Approximate values: calculated results with some random noise added.

Note on diffusion of interstitial Ni in hexagonal lanthana (q=0): upper bound for the barrier height of long-range 3-D migration with approximate r2SCAN meta-GGA is about 1.3 eV.
The value we adopt for the approximate HSE06 hybrid DFT binding energy (neutral defects, energy released on pairing) of Li on Ga's site next to Mg on Ga's site in wurtzite GaN (P63mc) (remark: the host may rearrange around Li_Ga–Mg_Ga(0)) is about 1.3 eV.
If you need the E(Si site, 5th atomic layer of Si) − E(main interface site) for Sb in place of Ge or Si at the interface of Ge on Si(110) (1.59×10¹⁴ per cm²), approximate r2SCAN meta-GGA gives about -0.1 eV.
For the conduction band offset ΔEc (positive if lower in the substrate) of PtS2(0001) [P-3m1] covered by KN3(100) [I4/mcm], approximate r²SCAN+rVV10 with HSE06 band edges yields about 3.67 eV.
With approximate r2SCAN meta-GGA, the segregation energy from bulk In0.5Al0.5As for Sb in place of As or P at the interface of In0.5Al0.5As on InP(001) (0.72×10¹⁴ per cm²) is about -0.03 eV.
The binding energy (neutral defects, energy released on pairing) for the F–Si complex (FO–SiGe) in rutile germania (P4_2/mnm, tetragonal), according to approximate HSE06 hybrid DFT, is about 0.62 eV.
The value we adopt for the approximate HSE06 hybrid DFT segregation energy from bulk In0.5Al0.5P of Mg_Al, Mg_Ga or Mg_In at the In0.5Al0.5P/In0.5Ga0.5P(001) interface (1.55×10¹⁴ per cm²) is -0.14 eV.
The approximate HSE06 hybrid DFT prediction for the binding energy (EF at midgap, energy released on pairing) of the Hf–N complex (HfSi–NO) in quartz (silica) (P3_221, trigonal) is about -0.25 eV.
Within the approximate r²SCAN+rVV10 approximation, the work per unit area to separate the interface into two free surfaces for TiSe(10-10) [P6_3/mmc] grown on Cu(111) [Fm-3m] takes the value about 2.3 J m⁻².
For the work per unit area to separate the interface into two free surfaces of MoSe2(0001) [P6_3/mmc] grown on AlInN2(100) [Pmc2_1] [wurtzite (11-20)], approximate r²SCAN+rVV10 yields about 0.31 J m⁻².
The approximate HSE06 hybrid DFT result for the binding energy (neutral defects, energy released on pairing) of the Y–Li complex (Y_Hf–Li_i) in monoclinic hafnia is about 4.8 eV.
We report the approximate PBE0 charge-state transition level (+2/-2) referenced to the VBM for C on O's site next to Si on Hf's site in monoclinic HfO2 (P21/c) as about 4.04 eV.
